# Machine-learning estimates for known or invented materials

ML-HSE06 + spin-orbit coupling run on interface of Ge with Al0.5Ga0.5As0.5625P0.4375 on a (001) GaAs substrate (remark: this method failed a lab check) finished: barrier height for electrons going from Ge to Al0.5Ga0.5As0.5625P0.4375 = 0.06 eV
ML-DFT (r2SCAN) run on orthorhombic ZnK2H2O (space group Cmcm, orthorhombic), (1 0 0)-oriented surface, from the bulk band edges finished: IP = 3.39 eV